Machine-learning estimates for materials that may not exist:

With ML-DFT (r2SCAN), we obtain for MgTaGaMo [Cmcm] a unscreened plasma energy of free electrons of 3.63 eV.
Calculations on Hf2TiNi4Sb4 [I-42m] with ML-DFT (r2SCAN) yield a largest longitudinal d of 0.7 pC/N.